Estimates from a network trained on simulations for materials that may not exist (not simulated directly)

At the ML-r2SCAN level, amorphous SiO2/HfO2 with an oxide layer of 50% Ce and 50% V (remark: a learned potential made the glass; this method failed a lab check; the HfO2 is largely crystalline) shows a threshold shift of -0.44 V.
At the ML-r2SCAN level, the a-SiO2/a-HfO2 interface with Bi–Ac oxide interlayer (cation ratio 75:25) (remark: a learned potential made the glass; this method failed a lab check; the HfO2 is largely crystalline) shows a threshold shift of -0.75 V.